Machine-learning estimates, not calculations

Co2Al9 (001)/RuO2 (110) by surrogate r2SCAN+rVV10 -> work of separation per unit area 3.6 J/m2
V2AlC (0001)/YRh2 (111) by surrogate r2SCAN+rVV10 -> work of separation per unit area 3.5 J/m2
CsF (100)/AgIn5Se8 (001) by surrogate r2SCAN+rVV10 -> work of separation per unit area 0.3 J/m2
In (110)/MgTe2 (100) by surrogate r2SCAN+rVV10 (remark: this method failed a lab check: work of separation) -> work of separation per unit area 0.6 J/m2
molybdite-type MoO3 (100)–Pt (001) interface by surrogate r2SCAN+rVV10 (remark: this method failed a lab check: a work of adhesion's change between two substrates) -> interface separation energy 0.8 J/m2
ZnSiO3 (100)/K2S (111) by surrogate r2SCAN+rVV10 -> work of separation per unit area 1.2 J/m2
SrAg5 (0001)/OsP2 (001) by surrogate r2SCAN+rVV10 (remark: this method failed a lab check: work of separation) -> work of separation per unit area 2.3 J/m2
TiC (100)/cubic BN (110) by surrogate r2SCAN+rVV10 (remark: this method failed a lab check: work of separation) -> work of separation per unit area 0.6 J/m2
valentinite-type Sb2O3 (100)–Re (0001) interface by surrogate r2SCAN+rVV10 (remark: this method failed a lab check: a work of adhesion's change between two substrates) -> interface separation energy 0.7 J/m2
Pa-3 MgSe2(110) on Fddd BaAu2P4(001) by surrogate r2SCAN+rVV10 -> work of separation per unit area 1 J/m2
C2/m CoGe(001) on Cmcm SnSe(111) by surrogate r2SCAN+rVV10 (remark: this method failed a lab check: work of separation) -> work of separation per unit area 1.9 J/m2
TiO2 (001) (brookite type)–Pt (001) interface by surrogate r2SCAN+rVV10 (remark: this method failed a lab check: a work of adhesion's change between two substrates) -> interface separation energy 1.3 J/m2